Machine-learning estimates, not calculations

Calculations on substitutional antimony on the carbon site adjacent to a carbon vacancy in 4H-silicon carbide with surrogate DFT-HSE06 (remark: shallow levels aren't counted) yield a transition level above valence band (+3/+1) of 1.07 eV.